Estimates, from a fitted model

For each compound: ML-estimated band gap [eV]; ML-estimated melting point T_m [K]; ML-estimated bulk modulus [GPa]; ML-estimated linear thermal expansion coefficient [ppm/K]
KYSnS4: 2.5 1214 28 16.1
Y0.1La0.9In3S6: 1.2 1355 67 13.5
Ga2Te3Ru2S3: 0.76 1241 60 10.5
Rb2Hg3Se4: 2.0 945 23 24.6
EuCdSnS4: 2.2 1256 44 10.8
Bi2Se2.97S0.03: 0.35 973 40 14.9
Cd3TeO2: 1.1 1306 77 8.0
Tl2In2Sc2Te9: 0.62 990 27 15.4
Li3B3PdS7: 2.1 994 32 15.8
YSb2IO4: 2.1 1310 68 14.7
Nb2O2(S2O5)(SO3)2: 3.4 686 20 19.1
Cu2O0.84N0.16: 2.3 1416 110 1.2
SmCu0.9Ag0.1TeS (Pbca): 1.3 1432 65 13.4
S0.4Se0.6F4: 5.2 256 10 35.2
Nb2Cs3CuSe12 (No. 14): 1.2 974 18 24.9
Cs0.43Rb0.57PbI3: 2.0 712 12 33.6
H2Se6O13 (No. 12): 4.1 550 28 25.6
Ca1.98Sr0.02ScSbO6: 3.8 2346 160 9.0
Ba3MnCu6Ge3Se14: 1.7 1109 50 12.1
CsNd2CuSe4: 1.6 1466 44 15.8
Cs2PbBr3.2Cl2.8: 2.4 688 11 39.4
LaGe3N5: 3.1 1734 140 5.9
Ag2ZnGeSe4: 1.6 1082 51 6.5
Mg2InCaN3: 2.3 1583 110 11.0
SrW0.45Mo0.55O4: 4.4 1743 71 12.9
BaAl3AgSe6: 2.9 1346 36 10.6
Hf0.93Ti0.07O2 (No. 137): 4.4 2421 190 8.4
ZnSeAuF: 2.0 983 52 17.3
Ca3.42Gd0.58Bi3: 0.30 1610 40 16.5
Ga2Hg7Te8Se2: 0.47 932 40 7.2
AlBiCl4O: 3.7 603 19 19.9
ScTaO4: 5.1 2316 200 4.8